All values below are estimates from a machine-learned model of what the named method would give, not calculations or measurements. Some random noise has been added.

The relaxed separation work for an interface holding C at 12.7 atoms per nm² between NiAl(110) and ThO2(111) (fluorite structure) (remark: this method failed a lab check: a work of adhesion's change between two substrates), according to ML-estimated r2SCAN+rVV10, is 0.36 J/m².
At the ML-estimated r2SCAN+rVV10 level, the work of separation after relaxation for LaPO4(010) (monazite structure) covered first with Mn at an areal density of 8.1 nm^-2 and then with Rh(111) (remark: this method failed a lab check: a work of adhesion's change between two substrates) is 0.7 J/m2.
For the Cu(111)/N-ended TaN(0001) (tungsten carbide structure) stack with Cl at a dose of 9.6e14 cm^-2 between the layers (remark: this method has passed no lab check, and failed one on pairs that react), we find the ML-estimated r2SCAN+rVV10 relaxed separation energy per unit area to be 0.5 J/m2.
Within ML-estimated r2SCAN, the relaxed work of separation (impurity left on the energetically preferred surface) for Ta-ended TaN(10-12) (tungsten carbide structure) covered first with 8.8 atoms/nm² of B and then with Cr(110) (remark: not checked against measurements) comes to 5.31 J/m².
